Surrogate-model predictions

Crystal	Method	Ideal work of separation (W_sep) [J/m2]
film of HfC(100) [Fm-3m] on HfRu(100) [Pm-3m]	surrogate r²SCAN+rVV10	5.21
film of TiAlN2(001) [P4/mmm] [rock salt (100)] on TiH2(112) [I4/mmm]	surrogate r²SCAN+rVV10	2.29
P4/mmm PdHg(101) on P63/mmc Nb2AlC(10-10)	surrogate r²SCAN+rVV10	1.93
film of TaC(100) [Fm-3m] on LaH2(110) [Fm-3m]	surrogate r²SCAN+rVV10	1.43